{"formula": "C₂₆H₃₀O₁₀", "sg": "No. 2", "case": "migration of the H vacancy, ion charge: 2, path: the easiest", "xc": "ML-HSE06 on a learned potential's paths", "migration energy [eV]": 0.7}
{"formula": "Mn₂Li₁₄O₉", "sg": "No. 147", "case": "migration of the Li vacancy, ion charge: 1, path: the easiest", "xc": "ML-r2SCAN+U on a learned potential's paths", "migration energy [eV]": 0.6}
{"formula": "Ti₅P₄", "sg": "No. 87", "case": "Tiᵢ migration, path: the easiest", "xc": "ML-r2SCAN on a learned potential's paths", "migration energy [eV]": 0.8}
{"formula": "Sn₈Fe₅", "sg": "No. 217", "case": "migration of the Sn vacancy, path: the easiest", "xc": "ML-r2SCAN on a learned potential's paths", "migration energy [eV]": 0.4}